Values estimated by a neural network for known or invented materials.

According to ML-r2SCAN+rVV10 with HSE06 band edges, the point defect V_Te in AlInTe₃ (Cc) (growth conditions most conducive to defect formation) (remark: further charges may be stable) has an energy of defect formation with the Fermi level at the gap centre of 1.08 eV.

According to ML-r2SCAN with HSE06 band edges, interstitial O in CdSeO3 (Pnma) (in the growth that favours it most) (remark: further charges may be stable) has an energy of defect formation with the Fermi level at the gap centre of 2.35 eV.